# Output of a DFT surrogate for possibly hypothetical materials (not first-principles results)

ML-DFT (r2SCAN) gives ZnS(110) covered by ZrGa a specific interfacial energy of -0.4 J/m². ML-DFT (r2SCAN) gives Rb2Li2SnO4 (P-1) (temperature: 300) an average lattice thermal conductivity κ_L at room temperature without isotope scattering (Boltzmann transport equation, r2SCAN) of 1.2 W m⁻¹ K⁻¹. ML-r2SCAN+U gives NiSnLaO6 (P42nm) a hole effective mass of 2.6 m₀. ML-DFT (r2SCAN) predicts that ZrNb3C4 (R-3m) has a predicted E_gap of 0.0 eV. ML-DFT (r2SCAN) gives C10H12ClNO3 (P21) (300 K) an isotopically pure κ_ph of 1.3 W m⁻¹ K⁻¹. ML-r2SCAN+rVV10 gives amorphous Hf52Al30Ba18 oxynitride with 69% N (remark: a learned potential made the glass) a density of 7.2 g cm⁻³. ML-r2SCAN+U gives Lu2Mo2O7 (Pnma) (remark: without LO-TO splitting) a highest phonon wavenumber at q = 0 (without LO–TO splitting) of 764 cm-1. ML-hybrid DFT (HSE06) gives MgAu2Se3O11 (R3m) a predicted E_gap of 2.4 eV. ML-DFT (r2SCAN) gives Y dissolved in Cu at 750 K a grain-boundary segregation free energy ΔG_seg of -1.4 eV. ML-DFT (r2SCAN) predicts that a dilute Ni dopant in Sn (I41/amd) has a solution enthalpy referenced to the pure solute element of 0.6 eV. ML-r2SCAN+rVV10 with HSE06 band edges gives a NbIr3(111)/Rh2S3(100) stack (remark: this method failed a lab check) an n-type Schottky barrier of 0.4 eV. ML-r2SCAN+rVV10 gives Im-3m Ta(100) on Pm-3m K3OI(110) (remark: this method failed a lab check) a work of interfacial separation of 0.6 J/m². ML-DD-RSH-CAM with spin-orbit coupling gives GaSiP (Imm2) a predicted E_gap of 1.7 eV. ML-r2SCAN+rVV10 predicts that amorphous Zn51Ga29Al13In7 oxide (remark: a learned potential made the glass) has a density of 5.2 g cm⁻³. ML-DFT (r2SCAN) gives Li3Ni2H7Au3Br7 (Cmce) a hole effective mass of 1.8 m₀. ML-DFT (r2SCAN) gives the a-SiO2/a-HfO2 heterostructure with a ternary oxide interlayer of 75 cation% Pm and 25 cation% Sr (remark: a learned potential made the glass; this method failed a lab check; the HfO2 is largely crystalline) a V_t shift of -0.75 V. ML-DFT (r2SCAN) gives TlYCdTe3 (Cmcm) an average lattice thermal conductivity κ_L at room temperature without isotope scattering (Boltzmann transport equation, r2SCAN) of 0.5 W m⁻¹ K⁻¹. ML-DFT (r2SCAN) gives CeAl2Sn (Pnma) a predicted E_gap of 0.0 eV. ML-DFT (r2SCAN) gives NbPt6Ag (P4/mmm) an elastic shear modulus of 84 GPa. ML-DFT (r2SCAN) gives the P–K antisite pair in KBaBP2O8 (Cc) (charge: 0) an antisite pair formation energy (nearby sites) of 6.5 eV. ML-DFT (r2SCAN) gives amorphous Ge21As29Se42Te8 (remark: a learned potential made the glass) a static dielectric constant ε_0 of 12. ML-hybrid DFT (HSE06) gives CeZnF6 (P21/c) a predicted E_gap of 4.0 eV. ML-r2SCAN+rVV10 with HSE06 band edges gives an AuSn(10-11)/Y2O3(110) stack (remark: this method failed a lab check) an n-type Schottky barrier of 2.3 eV. ML-r2SCAN+U predicts that a (110)-oriented surface of ZnSiO3 (C2/c) (from the bulk band edges) has an IP of 8.3 eV.